Output of a DFT surrogate for materials that may not exist (not calculations).

At the ML-r2SCAN+rVV10 level, Cs5AsP4S12 in R-3c shows an effective mass of a hole (m*h) of 4.8 mₑ.
At the ML-r2SCAN meta-GGA level, Sn–Ta–O glass (26.9 at.% Sn, 5.5 at.% Ta and 67.6 at.% O) (remark: a learned potential made the glass) shows a total dielectric constant (electronic + ionic) of 15.3.
According to ML-r2SCAN+rVV10, quasi-harmonic to first order, Ca16BiP15 in I-43m has a direction-averaged linear expansion coefficient αL(300 K) computed with the r2SCAN functional of 13.3 ×10⁻⁶ K⁻¹.
According to ML-HSE06+SOC, the AlP–Ge heterointerface, strained to GaAs (110) (remark: this method failed a lab check) has a conduction band offset of Ge with respect to AlP of 0.27 eV.
At the ML-r2SCAN+rVV10 level, the As–Te antisite pair in ZnGa3As3Te in R3m (charge: 0) shows an energy cost of swapping two nearby atoms of 0.01 eV.
At the ML-HSE06 hybrid DFT level, Tl2Cu3AgSe4 in P1 shows a high-frequency dielectric constant of 11.0.
At the ML-r2SCAN+U level, TiVO4 in P2/m shows a formation energy of -2.86 eV per atom.
According to ML-DD-RSH-CAM, O vacancy in BaHfSn3O9 in P-6c2 (remark: further charges may be stable) has a (0/-) CTL above the VBM of 5.81 eV.
At the ML-r2SCAN meta-GGA level, ZrSi/a-HfSiO4 (remark: a learned potential made the glass) shows an unrelaxed work of separation of 1.57 J/m2.
According to ML-r2SCAN+rVV10, B–Si–O glass (29 at.% B, 9.2 at.% Si and 61.8 at.% O) (remark: a learned potential made the glass) has a volumetric mass density of 2.05 g/cm3.
At the ML-HSE06 hybrid DFT level, H3CaGdSiN4 in C2/m shows an estimated electronic band gap of 4.07 eV.
At the ML model of a dielectric-dependent hybrid+SOC level, the KxAg1−xNbO3 (x = 0.5)–KTaxNb1−xO3 (x = 0.5) heterointerface, strained to SrTiO3 (001) (remark: this method failed a lab check) shows a valence band offset of K0.5Ag0.5NbO3 with respect to KTa0.5Nb0.5O3 of 0.62 eV.
According to ML-r2SCAN meta-GGA, La3GaTe6 in Cmc21 (remark: without LO-TO splitting) has a top zone-centre optical mode of 197 cm-1.
According to ML-r2SCAN meta-GGA, HfTiInN in P-3m1 has a K0 of 151 GPa.
At the ML-r2SCAN meta-GGA level, the (10-14) surface of Ba5Al5Si in P-6m2 shows an electron work function of 2.33 eV.
At the ML-r2SCAN meta-GGA level, Zn2N(11-20) surface in P-3m1 shows an electron work function of 4.14 eV.
At the ML-HSE06 hybrid DFT level, CuHg2AlTe4 in I-4 shows a formation energy of -0.37 eV per atom.
At the ML-r2SCAN+rVV10 with HSE06 band edges level, a Ge vacancy in CdAlGeAs3 in C2 (remark: further charges may be stable) shows a (0/-) CTL above the VBM of 0.86 eV.
At the ML-r2SCAN meta-GGA level, the (001) surface plane of SrGe (strontium monogermanide) in Cmcm shows an electron work function of 2.89 eV.
According to ML-r2SCAN meta-GGA, a neutral Ni vacancy in Zr3Pt2NiInSn2 in Imm2 (Ni-rich) has a formation energy of 2.03 eV.
According to ML-r2SCAN+U, ordered Cs0.5Li0.5VSi2O6 in C2/m has an effective mass of a hole (m*h) of 19.2 mₑ.
According to ML-r2SCAN+rVV10, amorphous Sb17Si14Se69 (remark: a learned potential made the glass) has an elastic modulus (E) of 15.0 GPa.
At the ML-r2SCAN+rVV10 level, Sr3Li3Sc2BS9 in Cm shows an effective mass of a hole (m*h) of 1.04 mₑ.
According to ML-r2SCAN meta-GGA, KPu(PO4)2 in C2/m has an estimated electronic band gap of 1.13 eV.